| Formula | Theory | Remark | Valence band lineup (first layer measured from the second layer) [eV] |
|---|---|---|---|
| BaTiO₃/NaTaO₃ (substrate: LaAlO₃(001)) | an ML model of a dielectric-dependent hybrid + SOC | this method failed a lab check | 0.85 |
| BaₓSr₁₋ₓHfO₃ (x = 0.5)/LaGaₓY₁₋ₓO₃ (x = 0.5) (substrate: PbHfO₃(001)) | an ML model of a dielectric-dependent hybrid + SOC | this method failed a lab check | -0.42 |
| β-Al0.75In0.5Ga0.75O3/β-Al0.5Ga1.5O3 on β-Al0.75Ga1.25O3(001) | an ML model of a dielectric-dependent hybrid + SOC | this method failed a lab check | 0.19 |
| PbZr0.75Hf0.25O3/Sr0.5Pb0.5ZrO3 on LaScO3(001) | an ML model of a dielectric-dependent hybrid + SOC | this method failed a lab check | -0.09 |
| β-Al0.5In0.5GaO3/β-Al0.25Ga1.75O3 on β-Al0.25In0.25Ga1.5O3(−201) | an ML model of a dielectric-dependent hybrid + SOC | this method failed a lab check | 0.34 |
| β-AlₓIn₁₋ₓGaO₃ (x = 0.75)/β-(AlₓGa₁₋ₓ)₂O₃ (x = 0.375) (substrate: β-Al₁.₅Ga₀.₅O₃(2̄01)) | an ML model of a dielectric-dependent hybrid + SOC | this method failed a lab check | 0.25 |
| β-(AlₓGa₁₋ₓ)₂O₃ (x = 0.625)/β-(AlₓGa₁₋ₓ)₂O₃ (x = 0.25) (substrate: β-Al₁.₅Ga₀.₅O₃(001)) | an ML model of a dielectric-dependent hybrid + SOC | this method failed a lab check | -0.21 |
| YInO₃/Y₀.₅Bi₀.₅Ga₀.₇₅Lu₀.₂₅O₃ (substrate: NdScO₃(001)) | an ML model of a dielectric-dependent hybrid + SOC | this method failed a lab check | -0.69 |
| BaTiO₃/NaSbO₃ (substrate: PrScO₃(001)) | an ML model of a dielectric-dependent hybrid + SOC | this method failed a lab check | 0.78 |
| YₓBi₁₋ₓScO₃ (x = 0.5)/AgTaO₃ (substrate: NdGaO₃(001)) | an ML model of a dielectric-dependent hybrid + SOC | this method failed a lab check | 0.39 |
| β-Ga₂O₃/β-(AlₓGa₁₋ₓ)₂O₃ (x = 0.625) (substrate: β-In₀.₂₅Ga₁.₇₅O₃(001)) | an ML model of a dielectric-dependent hybrid + SOC | this method failed a lab check | 0.20 |
| β-AlGaO₃/β-(InₓGa₁₋ₓ)₂O₃ (x = 0.125) (substrate: β-AlGaO₃(001)) | an ML model of a dielectric-dependent hybrid + SOC | this method failed a lab check | -0.19 |
| YInO3/CaSnO3 on YGa0.75Lu0.25O3(001) | an ML model of a dielectric-dependent hybrid + SOC | this method failed a lab check | 1.09 |
| KTaO3/NaTa0.5Nb0.5O3 on KTaO3(001) | an ML model of a dielectric-dependent hybrid + SOC | this method failed a lab check | -0.15 |
| PbZrₓTi₁₋ₓO₃ (x = 0.25)/BaZrO₃ (substrate: BaSnO₃(001)) | an ML model of a dielectric-dependent hybrid + SOC | this method failed a lab check | 1.17 |
| SrHf0.25Ti0.75O3/Ba0.5Sr0.5TiO3 on SrTiO3(001) | an ML model of a dielectric-dependent hybrid + SOC | this method failed a lab check | -0.33 |